README: all listed values are machine-learned estimates of what the stated method would give and should not be cited as calculations or measurements. Some random noise has been added.

For the trap binding energy (last interstitial only, all species neutral, positive if trapped) for the Sb2V complex in germanium after capturing one Ru atom in an interstitial position, the ML-predicted HSE06 value is 2.9 eV.
Note on Sb occupying one Si site and a substitutional Pd atom in adjacent positions in the Si lattice: complex binding energy (sum of the two neutral formation energies minus that of the neutral pair) with ML-predicted HSE06 is about 1.7 eV.
Evaluating the pair binding energy (neutral charge states, negative if unbound) for one F atom in place of a host Si atom adjacent to the Pt_Si substitutional defect in SiGe, ordered as zinc blende (the real alloy is random) with ML-predicted HSE06 gives 1.27 eV.
This section concerns the complex formed when an interstitial Ag atom joins a vacancy with one P on neighbouring lattice sites in Ge (Fd-3m), whose trap binding energy (last interstitial only, all species neutral, positive if trapped) in ML-predicted HSE06 is 3.5 eV.
As for B at a site normally held by Ge adjacent to Hf at a site normally held by Si in SiGe, ordered as zinc blende (the real alloy is random), the binding energy (cost of moving the two defects far apart, all species neutral) with ML-predicted HSE06 comes out at 1.27 eV.
For the pairing energy (isolated neutral defects minus neutral pair, positive if bound) of the nearest-neighbour configuration of La on the Si sublattice and interstitial F in SiGe, ML-predicted HSE06 yields 2.1 eV.
For a system consisting of an extra F atom between lattice sites trapped by a dopant-vacancy complex of composition Se3V in germanium (remark: all defects neutral), the ML-predicted HSE06 interstitial trapping energy is 1.9 eV.
For a cluster of one Mg and three Be substituted next to a vacancy in germanium (remark: all defects neutral), the ML-predicted HSE06 total vacancy-dopant binding energy is 2.9 eV.
In ML-predicted HSE06, the total binding energy associated with a vacant site bordered by two Sb and two Mg in substitutional positions in germanium (remark: all defects neutral) is 5.57 eV.
